Formula	Space group	Case	Method	Result
LaNaSiO$_4$	P2$_1$/c, No. 14	-	ML-r2SCAN meta-GGA	mean lattice thermal conductivity with one isotope of each element at 300 K by the Boltzmann equation in r2SCAN 2.0 W/(m K)
InRbSe$_2$	I4/mcm, No. 140	at 300 K	ML-r²SCAN+rVV10	isotopically pure lattice thermal conductivity 2.1 W/(m K)
BFe(TaO4)2	Pmn21	at 300 K	ML-r²SCAN+U	isotopically pure lattice thermal conductivity 7 W/(m K)
CsAlTe	Pmma	at 300 K	ML-r²SCAN+rVV10	isotopically pure lattice thermal conductivity 0.8 W/(m K)
Cd9Cu3Te2Se4S6	P-1	-	ML-r2SCAN meta-GGA	mean lattice thermal conductivity with one isotope of each element at 300 K by the Boltzmann equation in r2SCAN 2.0 W/(m K)
ordered MgHfAs$_{1.5}$P$_{0.5}$	C2, No. 5	-	ML-r2SCAN meta-GGA	mean lattice thermal conductivity with one isotope of each element at 300 K by the Boltzmann equation in r2SCAN 9 W/(m K)
CsKAl6Ge2Sb4	Pmn21	-	ML-r2SCAN meta-GGA	mean lattice thermal conductivity with one isotope of each element at 300 K by the Boltzmann equation in r2SCAN 2.1 W/(m K)
Be4Te3S	P-4m2	-	ML-r²SCAN+rVV10	mean lattice thermal conductivity with one isotope of each element at 300 K by the Boltzmann equation in r2SCAN 49 W/(m K)
GaLu$_3$S$_2$O$_4$	R$\bar{3}$, No. 148	-	ML-r²SCAN+rVV10	mean lattice thermal conductivity with one isotope of each element at 300 K by the Boltzmann equation in r2SCAN 7 W/(m K)
K3LiMo6Se8	P-1	at 300 K	ML-r2SCAN meta-GGA	isotopically pure lattice thermal conductivity 1.0 W/(m K)
MgTi3O6	Cmmm	at 300 K	ML-r²SCAN+U	isotopically pure lattice thermal conductivity 11 W/(m K)
BaSrAl2Cr2O8	P-1	at 300 K	ML-r2SCAN meta-GGA	isotopically pure lattice thermal conductivity 5 W/(m K)